These calculated values have been blurred a little, so none is exact

| formula | symmetry | case | method | migration energy for two-dimensional diffusion in the (0 0 1) plane [eV] |
|---|---|---|---|---|
| SiC | P6$_3$mc, #186 | diffusion of interstitial magnesium, 4H, q=+2 | approximate DFT (r2SCAN) | 2.64 |